Estimated by a model fitted to DFT

| Formula | Method | Remark | Work of separation [J/m²] |
|---|---|---|---|
| Pd(111)/andalusite-structured Al2SiO5(101) interface | ML-r2SCAN+rVV10 | this method failed a lab check: a work of adhesion's change between two substrates | 0.9 |
| SiO2(001) [P41212]/RbCl(100) junction | ML-r2SCAN+rVV10 | - | 0.66 |
| RbTmS2(0001)/NaLuS2(0001) junction | ML-r2SCAN+rVV10 | - | 1.33 |
| BaO2(001)/SrHBr(001) junction | ML-r2SCAN+rVV10 | - | 0.25 |